Estimates, from a fitted model

# ML-estimated band-gap energy [electronvolts]; ML-estimated melting point [kelvin]
NiHBr: 2.67 626
Zn2Si0.1SnGe0.9P4: 1.84 1229
Sr2I2Se3O13: 4.07 974
LaAgSiSe4: 2.45 1272
ZnAg2GeSe4: 1.61 1082
HgAgPS4: 2.45 879
K2Li4Co2O5: 2.25 1193
RbV2I3O13: 2.25 768